Learned estimates of DFT results for real and hypothetical materials

crystal	theory	remark	static dielectric constant
amorphous In38Al35Sn27 oxide	ML-r²SCAN	a learned potential made the glass	13.3